Surrogate-model predictions

| Compound | Method | Remark | Separation work [J/m2] |
|---|---|---|---|
| Sc(0001)/TiO2(110) (brookite structure) interface | surrogate r2SCAN+rVV10 | this method failed a lab check: a work of adhesion's change between two substrates | 3.6 |